Estimates, from a fitted model

For each compound: ML-estimated elastic constant C33 [GPa]; ML-estimated bulk modulus [GPa]; ML-estimated average volume per atom [Å³]; ML-estimated formation enthalpy [eV/atom]
CsNbGdBi3O9 is 123, 73, 16.24, -2.18
Lu0.95Y0.05PO4 is 380, 169, 11.59, -3.39
Ag0.83Ge0.17 (P6_3/mmc) is 136, 94, 16.95, 0.03
CeGa2Ni2C (I4/mmm) is 198, 133, 14.52, -0.54
CsGaF4 is 67, 33.9, 16.83, -3.07
Ir0.17Sn0.83O2 is 436, 211, 11.65, -1.75
Si3Ta is 411, 174, 14.52, -0.39
Eu2CdO3 is 186, 110, 15.82, -2.64
Al0.62Sc0.38As is 113, 67, 22.3, -0.86
MgPdS3 is 107, 63, 18.90, -0.79
AgMnBr3 is 43.2, 24.8, 26.4, -0.95
ICuF is 48.9, 31.4, 20.8, -0.91
ScRu6Sn6 is 292, 157, 18.00, -0.30
Zn3SbF9 is 104, 59, 12.86, -2.50
NbRu2Si2 is 376, 224, 14.00, -0.66
CaO2Sr (P3_121) is 195, 99, 15.52, -3.16
Sr(NaS)2 is 68, 39.0, 24.3, -1.76
LiAgSO4 is 98, 52, 12.25, -1.58
Al5GaB2 is 169, 100, 13.71, -0.08
CuRuO2 is 456, 186, 11.53, -0.85
Lu3Ni4 is 169, 107, 17.06, -0.50
KNa0.08Li0.92SO4 is 69, 33.8, 14.03, -2.14
YVSe4 is 83, 47.9, 24.3, -1.21
KLiSO3.92F0.08 is 70, 35.2, 14.10, -2.16
manganese diphosphide is 294, 137, 13.29, -0.46
Hf0.15Ti0.85B1.97 is 453, 251, 8.80, -1.08
FeClO3 is 49.5, 35.8, 14.12, -0.60
CoRu2Si2 is 397, 224, 12.52, -0.48
Mn0.98Mg0.009Li0.001Ca0.01CO3 is 131, 111, 10.34, -1.87
MgCuC2O6 is 125, 103, 9.43, -1.79
Rb3Cu4Cl11 is 40.1, 16.9, 25.1, -1.31
Rb2KAl3F12 is 94, 52, 13.88, -3.69